Rough figures, taken from calculations and perturbed at random

With approximate hybrid DFT (HSE06), we obtain for a N-for-O substitution paired with a Ca-for-Zr substitution in m-ZrO2 (remark: the host may rearrange around Ca_Zr–N_O(0); Ca_Zr–N_O(-1) has rearranged away from the named sites; the host may rearrange around Ca_Zr–N_O(-1)) an acceptor level (0/-) below Ec of 3.34 eV.

With approximate DFT (r2SCAN), we obtain for Au(i) migration in 3C-SiC [F-43m] (singly positive) a migration barrier in all three dimensions of 1.12 eV.

With approximate hybrid DFT (HSE06), we obtain for a Si-on-Hf antisite defect paired with a B-for-Si substitution in hafnon (HfSiO4) a double acceptor level (-/2-) below Ec of 1.71 eV.

Calculations on Ti on Hf's site next to a vacancy of Hf in monoclinic HfO2 [P21/c] with approximate hybrid DFT (HSE06) (remark: the host may rearrange around Ti_Hf–v_Hf(0); the host may rearrange around Ti_Hf–v_Hf(-1); Ti_Hf–v_Hf can rearrange into a lower defect) yield an acceptor level (0/-) above Ev of 1.99 eV.

With approximate hybrid DFT (HSE06), we obtain for a Zn-for-Ga substitution paired with a Ca-for-Ga substitution in monoclinic Ga2O3 an association energy ((Ca(Ga)-Zn(Ga))^{2-} formed from Ca(Ga)^{-} + Zn(Ga)^{-}, isolated defects minus complex) of -0.18 eV.

Calculations on a Si-for-Hf substitution paired with a F-for-O substitution in ZrHfO4 [Pc] (alloy with ordered site occupancy) with approximate hybrid DFT (HSE06) yield an association energy (EF = Ev + Eg/2, isolated defects minus complex) of 0.85 eV.

Calculations on a vacant Ga site paired with a S-for-N substitution in wurtzite GaN [P63mc] with approximate hybrid DFT (HSE06) (remark: S_N–v_Ga can rearrange into a lower defect) yield an association energy ((S(N)-Va(Ga))^{+} formed from S(N)^{+} + Va(Ga)^{0}, isolated defects minus complex) of 2.03 eV.

Calculations on Ga on Si's site next to interstitial Na in diamond cubic Si [Fd-3m] with approximate hybrid DFT (HSE06) yield an association energy (neutral pair from neutral constituents, isolated defects minus complex) of 1.78 eV.

Calculations on a vacant O site paired with a vacant O site in theta-Al2O3 [C2/m] with approximate hybrid DFT (HSE06) yield an association energy ((Va(O)-Va(O))^{-} formed from Va(O)^{-} + Va(O)^{0}, isolated defects minus complex) of 0.02 eV.

Calculations on a vacant Se site paired with a Mo-for-W substitution in 2H-WSe2 with approximate hybrid DFT (HSE06) yield an association energy ((Mo(W)-Va(Se))^{0} formed from Mo(W)^{0} + Va(Se)^{0}, isolated defects minus complex) of 0.09 eV.

With approximate hybrid DFT (HSE06), we obtain for a vacant O site paired with an Y-for-La substitution in hexagonal La2O3 [P-3m1] an association energy ((Y(La)-Va(O))^{2+} formed from Y(La)^{0} + Va(O)^{2+}, isolated defects minus complex) of 0.16 eV.

Calculations on a Sn-for-In substitution paired with a Ga-for-In substitution in bixbyite In2O3 with approximate hybrid DFT (HSE06) yield an association energy (Fermi level at the host's own trapped hole's level, isolated defects minus complex) of -0.13 eV.